Compound & Space group & Method & Remark & Highest phonon wavenumber at q = 0 (without LO–TO splitting) [1/cm] \\
\hline
BeSi2C2 & R3m, #160 & ML-r²SCANh & without LO-TO splitting & 953 \\